These calculated values have been blurred a little, so none is exact

Crystal, System, Method, Result
alpha-quartz SiO2, Zr substituting for Si and a single O interstitial side by side, approximate HSE06, binding energy (positive if they attract) (between neutral defects) 0.2 eV
4H-SiC, Cl occupying one C site and one H atom in an interstitial position on neighbouring sites, approximate HSE06, binding energy for Cl_C(+2) + H_i(-1) → Cl_C–H_i(+1) 1.92 eV